| Compound | Space group | Functional | ε$_1$ at 633 nm |
|---|---|---|---|
| Sc$_2$Sn$_4$Te$_3$Pd$_{18}$ | C2/m, no. 12 | ML-r2SCAN meta-GGA | -3.2 |